# Properties predicted by machine learning for materials that may not exist

[ML-r2SCAN with HSE06 band edges] monoclinic Ba2Y2O5 (C2/m, No. 12), fluorine substituting for oxygen (F_{O}), growth conditions giving the lowest defect formation energy (remark: further charges may be stable): defect formation energy at the valence band maximum (q = +1) = -3.08 eV